Surrogate-model predictions

Calculations on F on O's site next to interstitial C in monoclinic HfO2 with ML-estimated HSE06 (remark: shallow levels aren't counted) yield a position of the -1/-2 level above the VBM of 4.76 eV. With estimated HSE06, we obtain for the Nb-on-Al substitution adjacent to one N atom in an interstitial position in alpha-Al2O3 (remark: shallow levels aren't counted) a +4/+3 thermodynamic level (from VBM) of 0.64 eV. With ML-predicted HSE06, we obtain for Ca on In's site next to N on O's site in InGaZnO4 [P2/m] (an ordered alloy) (remark: shallow levels aren't counted) a transition level for +3/-1 relative to the VBM of 1.52 eV. Calculations on the nearest-neighbour configuration of Se substituting for O and the Be_Zn substitutional defect in wurtzite ZnO [P63mc] with ML-estimated HSE06 (remark: shallow levels aren't counted) yield an energy of the +2/+1 transition above the valence band top of 0.33 eV. With estimated HSE06, we obtain for substitutional Hf on the In site directly beside interstitial H in CuAu-I ordered InGaAs2 [P-4m2] (an ordered alloy) (remark: shallow levels aren't counted) a E(+2/0) − E_VBM of 0.48 eV. Calculations on Mo on the Ga sublattice paired with an empty Ga lattice site at nearest-neighbour distance in beta-Ga2O3 [C2/m] with ML-predicted HSE06 (remark: shallow levels aren't counted) yield a (+1/0) level measured from the valence band maximum of 1.22 eV. With ML-HSE06, we obtain for Sb on the Si sublattice adjacent to the Ni-on-Si substitution in diamond cubic Si (remark: shallow levels aren't counted) a 0/-1 level relative to the VBM of 1.03 eV. Calculations on Ag in place of one In atom next to a Cu interstitial in bixbyite In2O3 [Ia-3] with ML-predicted HSE06 (remark: shallow levels aren't counted) yield a +2/+1 thermodynamic level (from VBM) of 0.12 eV.